# Estimates from a network trained on simulations for real and hypothetical materials (not calculations)

crystal & space group & theory & η_max of an ideal 0.5 μm thick solar cell (direct transitions only) [%] \\
\hline
GaPO4 & P1 & ML-r2SCAN shifted to the HSE06 gap & 0.0 \\
Zn4TeSe2S & Amm2 & ML-r2SCAN+rVV10 shifted to the HSE06 gap & 14.7 \\
Na4US5 & I4/m & ML-r2SCAN shifted to the HSE06 gap+SOC & 22.9 \\
RbNaAgBr3 & P21/m & ML-r2SCAN+rVV10 shifted to the HSE06 gap & 0.6 \\
K3Pb2NpSe6 & P1 & ML-r2SCAN+rVV10 shifted to the HSE06 gap & 25.3 \\
C14H8CoN8 & Cc & ML-r2SCAN+rVV10 shifted to the HSE06 gap & 0.4 \\
Sr5SnSb2 & Pnma & ML-r2SCAN+rVV10 shifted to the HSE06 gap & 21.7 \\
LiP3H2 & P2_1/c & ML-r2SCAN shifted to the HSE06 gap & 4.5 \\
GeO & P4/m & ML-r2SCAN+rVV10 shifted to the HSE06 gap & 9.0 \\
C22H20CdN6Au10 & P-1 & ML-r2SCAN+rVV10 shifted to the HSE06 gap & 14.2 \\
CuGaZrS3 & P21/m & ML-r2SCAN+rVV10 shifted to the HSE06 gap & 22.8 \\
Sc2HfMoO8 & R-3 & ML-r2SCAN shifted to the HSE06 gap & 1.1 \\
Y2H2Br3Cl & P3m1 & ML-r2SCAN+rVV10 shifted to the HSE06 gap & 0.0 \\
Na2SrI2Br2 & C2/m & ML-r2SCAN+rVV10 shifted to the HSE06 gap & 0.0 \\
Pd2V2O7 & C2/c & ML-r2SCAN shifted to the HSE06 gap & 7.6 \\
Ca2AlIn2GaSe5S3 & C2/c & ML-r2SCAN+rVV10 shifted to the HSE06 gap & 5.7 \\
Ra6Ti3IrO18 & P1 & ML-r2SCAN+rVV10 shifted to the HSE06 gap & 22.2 \\
praseodymium vanadate & Pm & ML-r2SCAN+rVV10 shifted to the HSE06 gap & 0.0 \\
calcium titanium oxide & R-3c & ML-r2SCAN shifted to the HSE06 gap & 0.1 \\
K2La2As2O7 & P-3m1 & ML-r2SCAN shifted to the HSE06 gap & 0.0 \\
sodium dodecahydrododecaborate & P2_1/c & ML-r2SCAN shifted to the HSE06 gap & 0.0 \\
RbPuO4 & P2_1/c & ML-r2SCAN shifted to the HSE06 gap & 2.3 \\
Au4BrCl3 & P1 & ML-r2SCAN+rVV10 shifted to the HSE06 gap & 5.7 \\
Ti2Ca5 & Pmmn & ML-r2SCAN+U+rVV10 shifted to the HSE06 gap & 15.4 \\
GaCrBiO6 & P4_2nm & ML-r2SCAN+U shifted to the HSE06 gap & 15.6 \\
Ag4(SeO4)Te & P2_13 & ML-r2SCAN shifted to the HSE06 gap & 27.2 \\
Ca2MgSbAs & Cmc21 & ML-r2SCAN+rVV10 shifted to the HSE06 gap & 17.6 \\
C12H2F8N2 & P2_1/c & ML-r2SCAN+rVV10 shifted to the HSE06 gap & 5.4 \\
DyBi2Se2BrO2 & C2/c & ML-r2SCAN shifted to the HSE06 gap & 19.8 \\
CsAgF2 & P6_3/mmc & ML-r2SCAN shifted to the HSE06 gap & 0.0 \\
Sr3Y2UO9 & P-3m1 & ML-r2SCAN shifted to the HSE06 gap & 0.0 \\
BiBeO2I & P2_1/m & ML-r2SCAN shifted to the HSE06 gap+SOC & 4.6 \\